ML-r2SCAN+rVV10 with HSE06 band edges gives the Cd(10-10)–1L-SnSe interface (remark: this method failed a lab check) an electron Schottky barrier of 0.65 eV.
ML-HSE06 predicts that the (1 0 -2) face of SrSiO3 (strontium metasilicate) (space group No. 14) (from the bulk band edges) has a VBM depth below vacuum of 6.58 eV.
ML-r2SCAN and r2SCAN+rVV10 gives Bi2TeS2 (space group No. 164) an ε∞ of 15.1.
ML-r2SCAN+rVV10 predicts that TiN(001) in contact with PtCoO2(01−12) (delafossite structure) (remark: this method failed a lab check) has a reversible work per unit area to separate the interface into two free surfaces of 2.16 J m⁻².
ML-r²SCAN predicts that the (1 1 1) face of Bi3GaO (space group No. 221) has a vacuum work function of 4.12 eV.
ML-r2SCAN+rVV10 with HSE06 band edges gives Si on P's site in B7AsP6 (space group P3m1) (remark: further charges may be stable) a (+/0) charge transition level above the VBM of 0.01 eV.
ML-r2SCAN with HSE06's shift predicts that melt-quenched amorphous 72.6SiO2–11.7Nb2O5–7.8SrO–7.8TiO2 (mol%) (remark: a learned potential made the glass; this method failed a lab check) has a predicted Tauc gap of 4.70 eV.
ML-r2SCAN+rVV10 predicts that the (100) surface of SnV4O (space group C2/c) has a vacuum work function of 4.13 eV.